Within ML-r2SCAN+U and HSE06, SrTe3(BO3)4 (C2) is found to have an electronic part of the relative permittivity (ε$_{el}$) of 3.52.

Fr3Cs3V6Bi4O24 (Pn-3) was studied in ML-HSE06, where its electronic part of the relative permittivity (ε$_{el}$) equals 3.52.